Within ML-r²SCAN, the (100) surface of orthorhombic AlMn$_{5}$Sc$_{2}$ (Immm) is found to have an E$_{vac}$ − E$_{F}$ of 3.83 eV.
Within ML-r²SCAN, tetragonal CuInLa$_{2}$ (P4/mmm) is found to have a bulk elastic modulus of 53 GPa.
the bcc V(110)/2H-AgAlO$_{2}$(10-10) interface was studied in ML-r2SCAN+rVV10 with HSE06 band edges (remark: this method failed a lab check), where its n-type SBH equals 0.79 eV.
cubic ordered PdIn$_{0.5}$Al$_{0.5}$ (Fm-3m) was studied in ML-r²SCAN, where its free-carrier plasma frequency equals 8.00 eV.